These calculated values have been blurred a little, so none is exact

- wurtzite aluminum nitride, complex of a zirconium dopant on an aluminum site and a carbon dopant on a nitrogen site: approximate DFT-HSE06 (remark: C_N–Zr_Al(+4) may not be converged) charge-state transition level (4+/3+) referenced to the VBM -0.55 eV
- monoclinic zirconium dioxide, complex of a zirconium monovacancy and a hafnium dopant on a zirconium site: approximate DFT-HSE06 (remark: the host may rearrange around Hf_Zr–v_Zr(0); the host may rearrange around Hf_Zr–v_Zr(-1); Hf_Zr–v_Zr can rearrange into a lower defect) charge-state transition level (0/−) referenced to the VBM 2.05 eV
- wurtzite GaN [P63mc], In on Ga's site next to Li on Ga's site: approximate DFT-HSE06 charge-state transition level (+/0) referenced to the VBM 0.1 eV
- diamond (carbon), complex of hydrogen at an interstitial site and a substitutional germanium dopant: approximate DFT-HSE06 (remark: Ge_C–H_i(0) is lower with its parts further apart) charge-state transition level (0/−) referenced to the VBM 3.74 eV
- α-aluminum oxide, complex of a nitrogen dopant on an oxygen site and a chlorine dopant on an oxygen site: approximate DFT-HSE06 charge-state transition level (2+/+) referenced to the VBM 0.96 eV
- c-silicon, complex of hydrogen at an interstitial site and a substitutional carbon dopant: approximate DFT-HSE06 charge-state transition level (+/0) referenced to the VBM 0.1 eV
- ferroelectric orthorhombic hafnia, complex of a zirconium dopant on a hafnium site and a strontium dopant on a hafnium site: approximate DFT-HSE06 (remark: the host may rearrange around Sr_Hf–Zr_Hf(+1)) charge-state transition level (+/0) referenced to the VBM 0.73 eV
- 4H-silicon carbide [P63mc], complex of hydrogen at an interstitial site and a carbon monovacancy: approximate DFT-HSE06 charge-state transition level (+/0) referenced to the VBM 1.92 eV
- bixbyite indium(III) oxide [Ia-3], complex of an oxygen self-interstitial and a gallium dopant on an indium site: approximate DFT-HSE06 (remark: Ga_In–O_i(-2) is lower with its parts further apart; at or just beyond a band edge in HSE06) charge-state transition level (0/2−) referenced to the VBM 2.42 eV